Estimates, from a fitted model

ML-estimated static dielectric constant:
SrSnGeO5 | 14
Gd2Cu2S5 | 17
NaTi2FeO6 | 34
Tl3PtI4Cl3 | 15
TiZn0.03Fe0.97O3 | 25
YYb3(BS3)4 (R32) | 12
K1.59Li0.41MoO4 | 6.6
LiInC | 16
CaSiTeO6 (P312) | 9
NaPrMgMoO6 | 19
Ba3Ca0.6Sr0.4Nb2O9 | 41
Sc1.23Fe0.77TiO5 | 24
zirconium tetrabromide | 6.0
Cl3As2Se2 | 10
LiRhF4 | 6.1
Hg2C2S2O | 10
Dy2Mo3O12 (C2/c) | 11
TiSi2O6 | 8
NdTiNbO6 | 35
SrMgAsHO5 | 9
AsBrO | 12
NdHfTaO6 | 29
Sr7TaSi2N9 | 17
K2MgH4(SeO5)2 | 6.3